Machine-learning estimates, not calculations

When Pm-3m NbO(100) on I4/mmm TiAl3(001) is calculated with surrogate r2SCAN+rVV10, the work of separation W_sep is 3.7 J m-2.
When Fm-3m Th(100) on P63/mmc Co(0001) is calculated with surrogate r2SCAN+rVV10, the work of separation W_sep is 3.72 J m-2.
When Ni₃P (101) (I4̄) grown on PtCoO₂ (011̄2) (R3̄m) is calculated with surrogate r2SCAN+rVV10, the work of separation W_sep is 2.1 J m-2.
We ran surrogate r2SCAN+rVV10 on Pm-3m TmIn3(111) on P63/mmc V2AlC(10-10) and found that its work of separation W_sep is 1.86 J m-2.
When SrZrO₃ (001) (Pnma) grown on CuGaS₂ (101) (I4̄2d) is calculated with surrogate r2SCAN+rVV10, the work of separation W_sep is 1.04 J m-2.
When NbRu (101) (P4/mmm) grown on SrZnO₂ (001) (Pnma) is calculated with surrogate r2SCAN+rVV10 (remark: this method failed a lab check: work of separation), the work of separation W_sep is 2.45 J m-2.
When Ta (110) (Im3̄m) grown on FeAs₂ (001) (Pnnm) is calculated with surrogate r2SCAN+rVV10 (remark: this method failed a lab check: work of separation), the work of separation W_sep is 3.91 J m-2.
When Pm-3m Sc3InN(111) on Pmmn Cu3Sn(021) is calculated with surrogate r2SCAN+rVV10, the work of separation W_sep is 2.67 J m-2.
We ran surrogate r2SCAN+rVV10 on TiSi₂ (021) (Cmcm) grown on TaS₃ (101̄) (P2₁/m) and found that its work of separation W_sep is 0.85 J m-2.
When F-43m AlSb(111)B on F-43m CdSe(111)A is calculated with surrogate r2SCAN+rVV10, the work of separation W_sep is 1.89 J m-2.
When MoB₂ (101̄1) (R3̄m) grown on AcH₂ (111) (Fm3̄m) is calculated with surrogate r2SCAN+rVV10, the work of separation W_sep is 2.31 J m-2.
We ran surrogate r2SCAN+rVV10 on NiMnSb (111) (F4̄3m) grown on Co₂Si (101) (Pnma) and found that its work of separation W_sep is 4.12 J m-2.